Surrogate-model predictions

Formula, Theory, Remark, Ideal work of separation [J/m2]
TiO (001)/CaAg (010), estimated r²SCAN+rVV10, -, 1.7
ZrRu (111)/Mo2C (010), estimated r²SCAN+rVV10, -, 4.7
Hf (10-10)/FeSi (100), estimated r²SCAN+rVV10, this method failed a lab check: work of separation, 4.4
P63mc MoN(11-20) on P-6m2 WC(11-20), estimated r²SCAN+rVV10, -, 5.7